a-Ti0.7La0.3O1.85 deposited on 4H-SiC / ML-r2SCAN with hybrid band edges (remark: a learned potential made the glass; this method failed a lab check) / conduction band offset (insulator minus the semiconductor): -0.26 eV
a-Hf0.5Ti0.5Se1.71N0.19 deposited on 4H-SiC / ML-r2SCAN with hybrid band edges (remark: a learned potential made the glass; this method failed a lab check) / conduction band offset (insulator minus the semiconductor): 0.11 eV
a-Mg0.6Hf0.4O1.4 deposited on InAlAs2 / ML-r2SCAN with hybrid band edges (remark: a learned potential made the glass; this method failed a lab check) / conduction band offset (insulator minus the semiconductor): 1.79 eV
a-Y2O3 deposited on Ga2AsP / ML-r2SCAN with hybrid band edges (remark: a learned potential made the glass; this method failed a lab check) / conduction band offset (insulator minus the semiconductor): 1.25 eV
a-Al0.7Nb0.3O1.8 deposited on Si / ML-r2SCAN with hybrid band edges (remark: a learned potential made the glass; this method failed a lab check) / conduction band offset (insulator minus the semiconductor): 0.69 eV
amorphous Sm0.6P0.4O1.5 on SiGe / ML-r2SCAN with hybrid band edges (remark: a learned potential made the glass; this method failed a lab check; 4f levels left out) / conduction band offset (insulator minus the semiconductor): 2.91 eV
a-B2Ba2O5 deposited on InP / ML-r2SCAN with hybrid band edges, after melting in r2SCAN (remark: this method failed a lab check) / conduction band offset (insulator minus the semiconductor): 2.70 eV
a-Hf2Al2O7 deposited on GaAs / ML-r2SCAN with hybrid band edges (remark: a learned potential made the glass; this method failed a lab check) / conduction band offset (insulator minus the semiconductor): 2.30 eV